Machine-learning estimates, not calculations

When P42/mnm TaO2(110) on P-3m1 AgScSe2(10-12) is calculated with surrogate r²SCAN+rVV10 (remark: this method failed a lab check: work of separation), the work of separation is 0.88 J/m².

When hexagonal TaB2(0001) covered by tetragonal Ir3Si(001) is calculated with surrogate r²SCAN+rVV10, the work of separation is 6.71 J/m².

When trigonal GeO2(10-10) covered by rutile CoF2(110) is calculated with surrogate r²SCAN+rVV10, the work of separation is 1.31 J/m².

When Au(111)/MgSiN2(100) (β-NaFeO2 type) is calculated with surrogate r²SCAN+rVV10 (remark: this method failed its lab check), the work of separation is 1.39 J/m².

We ran surrogate r²SCAN+rVV10 on I4/mcm Zr2Ni(110) on Pm-3m Sc3InN(111) and found that its work of separation is 3.37 J/m².

We ran surrogate r²SCAN+rVV10 on Fm-3m Cu(100) on C2/m Nb2Se(001) and found that its work of separation is 1.71 J/m².

When cubic YPd3(111) covered by hexagonal AuSn(0001) is calculated with surrogate r²SCAN+rVV10, the work of separation is 2.48 J/m².

When tetragonal CdSnAs2(110) covered by cubic Sc3InN(110) is calculated with surrogate r²SCAN+rVV10 (remark: this method failed a lab check: work of separation), the work of separation is 2.29 J/m².

We ran surrogate r²SCAN+rVV10 on monoclinic BiS2(10-1) covered by cubic TiN(100) (remark: this method failed a lab check: work of separation) and found that its work of separation is 1.08 J/m².

We ran surrogate r²SCAN+rVV10 on rock-salt KF(100) covered by D03 LaMg3(111) (remark: this method failed a lab check: work of separation) and found that its work of separation is 0.48 J/m².

When bcc Ta(110) covered by fcc Cu(110) is calculated with surrogate r²SCAN+rVV10, the work of separation is 3.84 J/m².

We ran surrogate r²SCAN+rVV10 on fcc Cu(111) covered by tetragonal HfSiS(001) and found that its work of separation is 1.18 J/m².

We ran surrogate r²SCAN+rVV10 on orthorhombic BaAg2(011) covered by tetragonal MnIr(112) and found that its work of separation is 2.13 J/m².

We ran surrogate r²SCAN+rVV10 on cubic CaO(100) covered by fcc Pt(100) (remark: this method failed a lab check: work of separation) and found that its work of separation is 1.51 J/m².

When half-Heusler YPtSb(100) covered by cubic BaSe(100) is calculated with surrogate r²SCAN+rVV10, the work of separation is 1.19 J/m².

We ran surrogate r²SCAN+rVV10 on cubic Ag2O(110) covered by hexagonal CdS(11-20) and found that its work of separation is 1.05 J/m².

We ran surrogate r²SCAN+rVV10 on monoclinic Ta2O5(100) covered by hexagonal Zr(0001) (remark: this method failed a lab check: work of separation) and found that its work of separation is 3.15 J/m².

We ran surrogate r²SCAN+rVV10 on V(110)/KCl(001) (rock salt type) (remark: this method failed a lab check: a work of adhesion's change between two substrates) and found that its work of separation is 0.43 J/m².

When cubic LuNiSb(110) covered by cubic Cs2SnCl6(110) is calculated with surrogate r²SCAN+rVV10, the work of separation is 1.49 J/m².

We ran surrogate r²SCAN+rVV10 on fergusonite PrNbO4(22-1) covered by WC-type ZrTe(11-20) (remark: this method failed a lab check: work of separation) and found that its work of separation is 1.23 J/m².

We ran surrogate r²SCAN+rVV10 on rhombohedral Bi2Te2Se(0001) covered by 4H-CdBr2(0001) and found that its work of separation is 0.2 J/m².

We ran surrogate r²SCAN+rVV10 on P4/nmm ZrSiS(001) on Pnma LaGaO3(100) (remark: this method failed a lab check: work of separation) and found that its work of separation is 0.6 J/m².

We ran surrogate r²SCAN+rVV10 on cubic SrCl2(111) covered by rhombohedral MgAl2Se4(0001) and found that its work of separation is 0.17 J/m².

We ran surrogate r²SCAN+rVV10 on trigonal La2O3(01-11) covered by hexagonal MoTe2(0001) and found that its work of separation is 0.36 J/m².

When I4/mcm CuAl2(101) on Cmc21 MoP2(010) is calculated with surrogate r²SCAN+rVV10, the work of separation is 1.76 J/m².

When cubic Bi2Sn2O7(110) covered by cubic BeS(110) is calculated with surrogate r²SCAN+rVV10, the work of separation is 0.64 J/m².

When cubic PbTe(110) covered by C15 ZrW2(111) is calculated with surrogate r²SCAN+rVV10 (remark: this method failed a lab check: work of separation), the work of separation is 2.19 J/m².

We ran surrogate r²SCAN+rVV10 on P4/mmm TiAl(101) on P63/mmc AuSn(0001) and found that its work of separation is 2.71 J/m².

When I4/mmm Ca4As2O(001) on Ibam Ba2ZnBi2(010) is calculated with surrogate r²SCAN+rVV10, the work of separation is 0.52 J/m².

We ran surrogate r²SCAN+rVV10 on h-YInO3(10-10) covered by trigonal CuScS2(11-20) and found that its work of separation is 1.82 J/m².

We ran surrogate r²SCAN+rVV10 on 1T-PtTe2(0001) covered by cubic LaZn(110) and found that its work of separation is 1.4 J/m².

When P-3m1 ZrS2(0001) on P4/mbm RbAlF4(100) is calculated with surrogate r²SCAN+rVV10, the work of separation is 0.21 J/m².